A fitted model's guesses for known or invented materials (not simulated directly).

* GdTi2O5 (space group Pbam): ML-r2SCAN+U elastic modulus c11 242 GPa
* Zr5P6 (space group C2/m): ML-DFT-r2SCAN elastic modulus c11 213 GPa
* GaFeCu₂S₄ (space group I4̄2m, No. 121): ML-DFT-r2SCAN elastic modulus c11 109 GPa
* Ir₂HfSr₆O₁₂ (space group I4₁/acd, No. 142): ML-DFT-r2SCAN elastic modulus c11 244 GPa
* UNiAc₂S₅ (space group Cmc2₁, No. 36): ML-DFT-r2SCAN elastic modulus c11 128 GPa
* Al₃O₄F₂ (space group Pmn2₁, No. 31): ML-PBEsol+U elastic modulus c11 381 GPa
* Ca6Zr2Sc3Cr3N11 (space group C2/m): ML-DFT-r2SCAN elastic modulus c11 265 GPa
* Ba2La2O5 (space group C2/m): ML-r2SCAN+rVV10 elastic modulus c11 139 GPa
* RuZn₃O₅ (space group P6₃/mmc, No. 194): ML-DFT-r2SCAN elastic modulus c11 285 GPa
* Al₄AgSc₅ (space group P4/mmm, No. 123): ML-DFT-r2SCAN elastic modulus c11 102 GPa
* CrLaSbO₆ (space group P312, No. 149): ML-DFT-r2SCAN elastic modulus c11 268 GPa
* TiCrGeC (space group P-3m1): ML-DFT-r2SCAN elastic modulus c11 274 GPa